Calculated results with some random noise added

Task: estimate the approximate HSE06 result for Hf on In's site next to interstitial O in InGaZnO4 (space group P2/m) (an ordered alloy).
Answer: (+1/-1) defect level below the bottom of the conduction band 0.05 eV

Q: What does approximate HSE06 give for the Mg_Hf-Y_Hf complex in monoclinic hafnia (space group P21/c, #14)?
A: The (0/-1) defect level below the bottom of the conduction band is 5.05 eV.